Source of all values: a machine-learned model estimating the named method's output, not calculations or measurements. Some random noise has been added.

The ML-HSE06 data give the binding energy (positive if they attract) (between neutral defects) for the Co_Si-Nb_Si complex in zincblende SiGe (ordered alloy) as 1.25 eV.
The complex binding energy (positive means attraction) for neutral defects for a pair made of P replacing Mo and Y replacing Mo in 2H-molybdenum disulfide, according to ML-HSE06, is 0.4 eV.
In ML-HSE06, the pair binding energy (neutral defects, isolated defects minus complex) associated with a complex of gallium on the germanium site and manganese on the silicon site in zinc-blende SiGe (long-range-ordered alloy) is 0.56 eV.
Within the ML-r2SCAN approximation, the work of separation (relaxed, with the impurity staying on whichever surface gives the lower energy) for a film of Cu(001) on CoSi(110) (FeSi structure) with Cl impurities at 7.4e14 cm⁻² at the interface (remark: not checked against measurements) takes the value about 0.2 J/m2.
Within ML-r2SCAN, the dopant segregation energy (positive if the dopant prefers the semiconductor interior to every interface site) for a single Sn atom replacing Si at the buried interface of ScGe-covered SiGe(100) (remark: an idealized interface) comes to 0.2 eV.
Based on ML-HSE06, the binding energy of the complex for neutral defects (isolated defects minus complex) for interstitial manganese neighboring oxygen-site bismuth in m-HfO2 is estimated at 2.51 eV.
